tetragonal CuMn3S4 in No. 84, temperature: 300 by ML-r²SCAN → direction-averaged phonon thermal conductivity of the isotopically pure crystal at 300 K from the Boltzmann transport equation with r2SCAN 3.15 W m⁻¹ K⁻¹
monoclinic Al4SiO8 in No. 12, F atom occupying an O lattice site (FO) by ML-HSE (remark: further charges may be stable) → (+1/0) level relative to the valence band maximum 5.93 eV